ML-DFT-r2SCAN gives Al₃GaZr₂ (Cmmm, No. 65) a reflectivity (450 nm) of 51.8 %.
ML-DFT-r2SCAN predicts that Pd4CuZn8 (Pmm2) has a reflectivity (450 nm) of 53.2 %.
ML-DFT-r2SCAN gives Al₂IrRhZn₂Mn₂ (P4̄m2, No. 115) a reflectivity (450 nm) of 46.1 %.
ML-DFT-r2SCAN gives Rh₃Pd₃Sn₂Al₂Mg₂ (P4̄m2, No. 115) a reflectivity (450 nm) of 41.9 %.
ML-DFT-r2SCAN gives Cu₂Ta₂Si₃ (Cmcm, No. 63) a reflectivity (450 nm) of 50.1 %.
ML-DFT-r2SCAN predicts that AlRh₄Sc₅ (P4/mmm, No. 123) has a reflectivity (450 nm) of 36.6 %.
ML-DFT-r2SCAN gives NiY2Cu2Al7 (R-3m) a reflectivity (450 nm) of 57.0 %.
ML-DFT-r2SCAN gives V₄ZrMg (F4̄3m, No. 216) a reflectivity (450 nm) of 57.2 %.
ML-DFT-r2SCAN gives Sc₂MgB₂N₄ (I4/mmm, No. 139) a reflectivity (450 nm) of 12.8 %.
ML-DFT-r2SCAN predicts that MgGa₅SrBa₄ (P6̄m2, No. 187) has a reflectivity (450 nm) of 49.9 %.
ML-DFT-r2SCAN gives BaSi69Sn7Au2 (R-3m) a reflectivity (450 nm) of 45.0 %.
ML-DFT-r2SCAN gives Ga₂AuCo₂FeTi₂ (Ima2, No. 46) a reflectivity (450 nm) of 53.8 %.
ML-DFT-r2SCAN gives Mo₂Ga₇Ba (Cmmm, No. 65) a reflectivity (450 nm) of 52.2 %.
ML-DFT-r2SCAN gives CaZn3Fe5As2Rh2 (C2/m) a reflectivity (450 nm) of 50.0 %.
ML-DFT-r2SCAN predicts that Ga₂Ir₁₀Mg (Fmmm, No. 69) has a reflectivity (450 nm) of 63.9 %.
ML-DFT-r2SCAN predicts that Ir₂PdBaO₆ (Cmmm, No. 65) has a reflectivity (450 nm) of 24.8 %.